According to ML-r2SCAN+rVV10, amorphous silicon aluminum phosphorus oxide (Si0.44Al0.38P0.18O1.9) (remark: a learned potential made the glass) has a mass per unit volume of 2.42 g cm⁻³.
According to ML-r2SCAN+rVV10, a-Ga-Ge-O (cation ratio Ga:Ge = 78:22) (remark: a learned potential made the glass) has a mass per unit volume of 5.02 g cm⁻³.
At the ML-r2SCAN+rVV10 level, a-Se-As-Te-Ge (25 at.% As, 25 at.% Te and 11 at.% Ge, balance Se) (remark: a learned potential made the glass) shows a mass per unit volume of 4.73 g cm⁻³.
According to ML-r2SCAN+rVV10, amorphous Al72Si18Cu10 oxide (remark: a learned potential made the glass) has a mass per unit volume of 3.20 g cm⁻³.